- Rh2In6ZnAl7Nb (space group Pmmn, #59), (001)-oriented surface: ML-DFT-r2SCAN work function 4.21 eV
- Zr2FeGeO3 (space group I4/mmm), (102) surface: ML-DFT-r2SCAN work function 3.60 eV
- Pt4Y3Si4 (space group Immm, #71), (110)-oriented surface: ML-DFT-r2SCAN work function 3.63 eV
- PdCu3 (space group Pm-3m, #221), (110)-oriented surface: ML-r2SCAN+rVV10 work function 4.67 eV
- In2Au2Nd (space group P4/nmm, #129), (100)-oriented surface: ML-DFT-r2SCAN work function 4.16 eV
- AlAg2Zr2 (space group I4/mmm, #139), (001)-oriented surface: ML-DFT-r2SCAN work function 3.89 eV
- Co3Sc4Sr2Ge2O7 (space group Cm, #8), (001)-oriented surface: ML-DFT-r2SCAN work function 2.28 eV
- SmAu2Al (space group Fm-3m), (111) surface: ML-DFT-r2SCAN work function 4.12 eV